Surrogate-model predictions

With surrogate HSE06 hybrid DFT, we obtain for the (Te(O)–Se(O)) defect complex in monoclinic ZrO₂ (P2₁/c) (remark: shallow levels aren't counted) a transition level below conduction band (-1/-2) of 0.14 eV.